Estimates, from a fitted model

For each compound: ML-estimated bulk modulus K [GPa]; ML-estimated thermal conductivity [W/(m K)]; ML-estimated formation enthalpy [eV/at.]
YbMg2As2 (space group No. 164) | 55 3.57 -1.07
VWAuO6 | 83 2.23 -1.78
Fe4Cr2O9 | 185 8.5 -1.95
TbGaO3 | 188 5.7 -3.12
Ti3Si0.71Ge0.29C2 | 177 34.1 -0.90
Ti0.9V0.1 | 105 10.8 -0.01
EuCoSi3 | 95 15.4 -0.58
I3Sb7 | 26.3 1.03 -0.11
In0.8Sn0.2 | 41.7 48.7 -0.04
Sm2BePbO5 | 119 1.75 -3.00
ZnSiSb2 | 59 12.8 -0.06
Cr2GeN | 172 15.1 -0.40
Sr2Cd2NiTe2O2 | 54 1.47 -1.54
Nb3CuP5O19 | 69 3.72 -2.53
Na2SrO3 (space group No. 12) | 59 2.28 -1.89
Li1.6Y0.8Mg0.8Pt0.8 | 58 24.3 -0.57
Ti23O50 | 213 8.5 -3.26
Xe0.95Er0.05 | 4.76 1.88 -0.60
Mn5Pd3 (space group No. 193) | 99 25.6 -0.32
PrAlTe3 | 39.7 0.70 -1.18
AgVH6 | 38.1 2.58 0.14
Tl2S3 | 23.9 0.74 -0.24
SbF5 | 14.2 2.57 -2.26
Pr2Os2O7 | 177 3.45 -2.38
Ta2AsC | 258 27.9 -0.69
P3Cr3Sn2In2O19 | 100 3.59 -2.26
CdP2H2F14 | 15.6 1.19 -2.47
Pd3Fe2Si6O18 (space group No. 192) | 103 6.2 -2.34
Ni1.8Rh0.2B | 234 18.8 -0.30
MnNiSi2O6 | 123 4.36 -2.57
NaTeVO7 | 52 2.76 -1.73
Sr3(AsO4)2 (space group No. 166) | 83 2.53 -2.62